Estimated by a model fitted to DFT

- Ni₃S₂(101̄1)/orthorhombic CaSnO₃(010) interface: estimated r2SCAN+rVV10 (remark: this method failed a lab check: work of separation) W_sep 1.42 J/m²